Output of a DFT surrogate for known or invented materials (not first-principles results):

crystal; space group; functional; ΔHf [eV atom⁻¹]
Sr2Mn3Hg3F16; I4/mmm; ML-r²SCAN; -2.76
Ni3OF5; P1; ML-r2SCAN+U; -1.97